Learned estimates of DFT results.

ML-r²SCAN gives hexagonal Ta3WB2 (#187) an estimated band-gap energy of 0.0 eV.

ML-r²SCAN+rVV10 predicts that orthorhombic ordered Cs2Te0.375S2.625 (#18) (temp. 300 K) has a lattice thermal conductivity without isotope scattering of 0.32 W/(m·K).

ML-r²SCAN with HSE06's shift gives a-As–Sb–Te–Se (8 at.% As, 34 at.% Sb, 26 at.% Te and 32 at.% Se) (remark: a learned potential made the glass; this method failed a lab check) an estimated Tauc gap of 1.0 eV.

ML-r²SCAN+U+rVV10 gives Mn8O13F3 (Pm) a hole effective mass mh* of 3.1 m₀.

ML-r²SCAN predicts that Li6Sb6Se17 (Fdd2) has a hole effective mass mh* of 3 m₀.

ML-r²SCAN+rVV10 with HSE06 band edges predicts that Ti(0001) on MgGa2O4(001) (spinel structure) has a Schottky barrier height for electrons of 0.7 eV.

ML-r²SCAN+rVV10 gives bilayer Zr2S (remark: this method failed a lab check) a work of separation of 0.44 J m⁻².

ML-r²SCAN+rVV10 predicts that amorphous Al28In59Te13 (remark: a learned potential made the glass) has a formation energy E_f of 0.0 eV/atom.